Estimates from a network trained on simulations for materials that may not exist (not first-principles results)

When the Nb (100)/Sr3P2O8 (01-12) interface is calculated with ML-r²SCAN+rVV10, the interface dipole is 1.75 eV.

When the SrCl2 (110)/LaP (100) interface is calculated with ML-r²SCAN+rVV10, the interface dipole is -0.53 eV.

We ran ML-r²SCAN+rVV10 on the AlN (11-20)/ZnP2 (001) interface and found that its interface dipole is -0.09 eV.

When P6/mmm VB2(10-11) on P42/mnm ZnSb2O6(100) is calculated with ML-r²SCAN+rVV10, the interface dipole is -1.57 eV.

When the PtSe2 (0001)/SrAs (10-10) interface is calculated with ML-r²SCAN+rVV10, the interface dipole is 2.12 eV.

When the YAlO3 (001)/CuAlS2 (101) interface is calculated with ML-r²SCAN+rVV10, the interface dipole is -1.56 eV.

When the LiH (100)/Sr3Ti2O7 (001) interface is calculated with ML-r²SCAN+rVV10, the interface dipole is 1.27 eV.

When the Sn (101)/BaAu2O4 (100) interface is calculated with ML-r²SCAN+rVV10, the interface dipole is -0.89 eV.

When the Mo3Al2C (100)/SiC (100) (F-43m) interface is calculated with ML-r²SCAN+rVV10, the interface dipole is -1.85 eV.

We ran ML-r²SCAN+rVV10 on the Ta (110)/MgGeAs2 (110) interface and found that its interface dipole is 0.68 eV.

When I41/amd Mo2N(101) on Fm-3m NaCl(100) is calculated with ML-r²SCAN+rVV10, the interface dipole is 1.48 eV.

When the TcP3 (100)/InGaO3 (0001) interface is calculated with ML-r²SCAN+rVV10, the interface dipole is 0.32 eV.

We ran ML-r²SCAN+rVV10 on the SrS (100)/HgCdTe2 (100) [zincblende (110)] interface and found that its interface dipole is -1.15 eV.

We ran ML-r²SCAN+rVV10 on the GaAs (110)/MgSb2O6 (101) interface and found that its interface dipole is -0.74 eV.

We ran ML-r²SCAN+rVV10 on the SnO2 (100)/RbTmO2 (10-11) interface, coincidence cell 2 and found that its interface dipole is 3.46 eV.

When P-62m TaN(10-10) on R-3c Ba3W2O9(11-23) is calculated with ML-r²SCAN+rVV10, the interface dipole is 0.64 eV.

When the TmMg (111)/InGaSb2 (100) [zincblende (110)] interface is calculated with ML-r²SCAN+rVV10, the interface dipole is -1.52 eV.

When Pm-3m BaSnO3(100) on Pm-3m CsPbF3(100) is calculated with ML-r²SCAN+rVV10, the interface dipole is 1.05 eV.

When the CdP2 (010)/trigonal GeO2 (10-11) interface is calculated with ML-r²SCAN+rVV10, the interface dipole is -1.80 eV.

When the CaO (100)/MgGeAs2 (100) interface is calculated with ML-r²SCAN+rVV10, the interface dipole is -2.24 eV.

When the Sm2O2Te (103)/Bi2O2Se (101) interface is calculated with ML-r²SCAN+rVV10, the interface dipole is 0.44 eV.

When the TaSi2 (0001)/monoclinic In2O3 (100) interface is calculated with ML-r²SCAN+rVV10, the interface dipole is -0.02 eV.

When the KF (100)/BaSnO3 (100) interface, coincidence cell 3 is calculated with ML-r²SCAN+rVV10, the interface dipole is -2.17 eV.

We ran ML-r²SCAN+rVV10 on the CsBr (100)/SnO2 (100) interface and found that its interface dipole is -1.47 eV.

We ran ML-r²SCAN+rVV10 on the LaRu2 (111)/Ge2Sb2Te5 (0001) interface and found that its interface dipole is -1.70 eV.

We ran ML-r²SCAN+rVV10 on Fddd Ag2SO4(111) on Fm-3m PbS(100) and found that its interface dipole is 0.60 eV.

When Fdd2 Ba3P4(110) on R-3m LaCuO2(01-12) is calculated with ML-r²SCAN+rVV10, the interface dipole is 0.00 eV.

We ran ML-r²SCAN+rVV10 on the SiC2N4 (110)/CaMnO3 (100) interface and found that its interface dipole is -0.14 eV.

When the Y2MoO6 (100)/Sr3As4 (010) interface is calculated with ML-r²SCAN+rVV10, the interface dipole is 0.62 eV.

When the ThTe (100)/Cu2ZnSnS4 (100) interface is calculated with ML-r²SCAN+rVV10, the interface dipole is -0.94 eV.

We ran ML-r²SCAN+rVV10 on Pnma NaMgF3(001) on Immm LiC(112), fit 4 and found that its interface dipole is -0.05 eV.

When the TaRuSb (100)/BaSnO3 (100) interface is calculated with ML-r²SCAN+rVV10, the interface dipole is 0.40 eV.